# Approximate values from a learned model for known or invented materials (not first-principles results)

When Li5Y5Mo30Se24S16 [P312] (for T = 300 K) is calculated with ML-r²SCAN, the lattice thermal conductivity at a crystallite size of 100 nm is 1.27 W/(m K).